Approximate values from a learned model for possibly hypothetical materials (not first-principles results)

Compound & Symmetry & Case & Functional & Remark & Result \\
\hline
orthorhombic Sr₂CoGaO₅ & #69 & - & ML-r²SCAN+U & - & predicted minimum direct band gap 1.46 eV \\
tetragonal YBi₂O₄Cl & #123 & neutral Y monovacancy, Y-rich chemical potentials & ML-r2SCAN & - & ΔM_net 1.09 μ_B \\
rhombohedral Na₂MnTeO₆ & #146 & - & ML-r²SCAN+U & - & largest atomic magnetic moment 2.62 μ_B \\
cubic PoO₂ & #225 & substitutional Cl on the O site, in the growth environment that most promotes this defect & ML-r²SCAN with HSE06 band edges & further charges may be stable & formation energy in the +1 charge state with the Fermi level at the valence band maximum 0.47 eV \\
cubic Mo₆Ni₆C & #227 & - & ML-r2SCAN & - & bulk modulus −V(∂P/∂V) 278 GPa \\
rhombohedral Th₃W(PO₄)₆ & #146 & 300 K & ML-r2SCAN & - & κph 0.86 W m-1 K-1 \\
monoclinic GaAgSe₂ & #14 & 300 K & ML-r²SCAN+rVV10 & - & κL,c 0.57 W m-1 K-1 \\
monoclinic Tl₃LaSm₂S₆ & #12 & - & ML-r²SCAN+rVV10 & - & calculated density 6.29 g/cm^3 \\
CuMn2(AsO4)2 & P-1 & - & ML-r²SCAN+U & - & predicted band-gap deformation potential dE_g/d ln V 1.64 eV \\
monoclinic K₃HgB₅O₁₀ & #14 & - & ML-r2SCAN & - & energy separation ΔE to the next valence band 0.000 eV \\
cubic ErAuSn(100) on top of tetragonal Ba₂PbO₄(001) & - & - & ML-r²SCAN+rVV10 & - & minimum atom–atom distance between film and substrate 1.99 Å \\
Rh2Zn3Ga2 & C2/m & - & ML-r2SCAN & probably metallic, and in good metals electrons carry most of the heat & minimum phonon thermal conductivity 0.93 W m-1 K-1 \\